A fitted model's guesses for possibly hypothetical materials.

We ran ML-r2SCAN+rVV10 on amorphous Ni87Zr13 oxide (remark: a learned potential made the glass) and found that its density is 5.7 g/cm³.